ML-r2SCAN+rVV10 predicts that Si10H12CuN2O8Cr2 (P21/c) has a second-order elastic constant C13 of 15 GPa. ML-r2SCAN gives Ti2RhIr (Cmmm) a C_abs/V of a small sphere in water (700–1350 nm) of 5.23 μm²/μm³. ML-r2SCAN predicts that YHfBO5 (P2_12_12_1) has a magnetization M of 0.000 μB/atom. ML-r2SCAN+rVV10 predicts that KRbSiTeS2 (C2/m) has a cohesive energy with SOC of 3.61 eV per atom.